According to ML-r2SCAN+rVV10, amorphous Ge–Y–B–O (17.9 at.% Ge, 14.6 at.% Y, 4 at.% B and 63.6 at.% O) (remark: a learned potential made the glass) has an energy of formation from the elements of -2.65 eV atom⁻¹.
According to ML-r2SCAN+rVV10, FeSc2TaS6 [I41/amd, #141] has a bulk modulus B0 of 76 GPa.
At the ML-r2SCAN on a learned potential's paths level, Fe migration by the interstitial mechanism in Fe2MnZn [I4mm] (path: the easiest) shows an activation energy for migration of 0.32 eV.
At the ML model of the study of adsorption in HSE06 (starting from r2SCAN+rVV10's structures) level, a Hf2Ti9CN2(11-20) slab [P-6m2, #187] shows a H adsorption energy (HSE06) of -1.33 eV.
At the ML-r2SCAN+rVV10 level, BaP2N4 [P6322, #182] shows a conduction-band effective mass of 0.85 m_e.
According to ML-r2SCAN+rVV10, amorphous GaGe (atomic ratio Ga:Ge = 59:41) (remark: a learned potential made the glass) has a modulus of elasticity of 78 GPa.
According to ML-HSE06, amorphous Al–La–Si–O (17.8 at.% Al, 13.9 at.% La, 6.9 at.% Si and 61.4 at.% O) (remark: a learned potential made the glass) has a predicted band gap including tail states of 5.43 eV.
At the ML-HSE06 level, In2Mo2Se7 [C2/m] shows a predicted energy gap of 0.30 eV.